Predictions of a model fitted to DFT for possibly hypothetical materials (not calculations):

We ran ML-r2SCAN on As5TiC2 [Pmma] and found that its density ρ is 4.97 g/cm^3.
When Ca2Ge3O8 [C2/m] is calculated with ML-r2SCAN, the strongest IR peak position is 409 cm-1.
We ran ML-r2SCAN on LaGa2Ge2 [P-3m1] and found that its ε″ (interband, 1 eV) is 23.9.
We ran ML-r2SCAN+U and HSE06 on Mn2TiWO6 [P1] and found that its total IR intensity is 12912 km/mol.
When Mo5IrAu6 [Immm] is calculated with ML-r2SCAN, the product of resistivity and electron mean free path along the most favourable axis is 10.6 ×10⁻¹⁶ Ω m².
We ran ML-r2SCAN with spin–orbit coupling on Ca8Zr3Sb4O24 [I4/mmm] and found that its linear spin-splitting coefficient of the conduction band is 0.0000 eV Å.
We ran ML-r2SCAN on Ti8C4H [P63mc] and found that its phonon free energy Fph(600 K) is -17 meV per atom.
We ran ML-r2SCAN+rVV10 on Mg2Ag4Ge2Se10S [I-42m] and found that its heat capacity per unit mass at constant volume and 298 K is 0.309 J g⁻¹ K⁻¹.
We ran ML-r2SCAN on SrGaO [P2/m] and found that its density ρ is 4.89 g/cm^3.
We ran ML-r2SCAN on Ti6Sb2Sn [P-62m] and found that its C33 is 151 GPa.
We ran ML-r2SCAN+U on CaMgMn2W6O16 [P-1] and found that its energy change from FM to the most stable non-FM ordering is -20 meV per magnetic atom.
We ran ML-r2SCAN on Ra8Zr3As4O24 [I4/mmm] and found that its mean phonon frequency is 313 cm-1.
We ran ML-r2SCAN+rVV10 on Ca6Sc12Co6Sb2As5 [P-3] (remark: probably metallic, and in good metals electrons carry most of the heat) and found that its κ_min is 0.83 W/(m·K).
We ran ML-r2SCAN on In4SiPSe2 [P2/m] and found that its ε″ (interband, 0.75 eV) is 5.4.
We ran ML-r2SCAN+rVV10 on Cs3PS3 [P213] and found that its transverse sound velocity is 1.28 km/s.
We ran ML-r2SCAN on CoMnIrSi [F-43m] and found that its bulk modulus −V(∂P/∂V) is 239 GPa.
When YTiRh4Ga2 [P4/mmm] is calculated with ML-r2SCAN, the C33 is 233 GPa.
When Ca2AgCuCl4 [P-1] is calculated with ML-r2SCAN+rVV10, the energy offset of the second conduction band from the first is 1.16 eV.
When AcAlO3 [Pnma] is calculated with ML-r2SCAN, the optical polarizability is 6.9 Å³ per formula unit.
When glassy Hf22S63Te15 is calculated with ML-r2SCAN+rVV10 (remark: a learned potential made the glass), the average bond distance is 2.429 Å.
We ran ML-r2SCAN on La6PdGe2 [P-62m] and found that its g(EF) is 0.94 per eV per atom.
We ran ML-r2SCAN on KMnPtCl6 [P312] (at 300 K) and found that its isochoric heat capacity per unit volume is 1.42 MJ/(m³ K).
When TiRuRhCu [Pmmm] is calculated with ML-r2SCAN, the lateral contraction ratio ν is 0.320.
We ran ML-r2SCAN on Ti6AlGa8Os4 [P-1] and found that its ε″ (interband, 0.5 eV) is 44.2.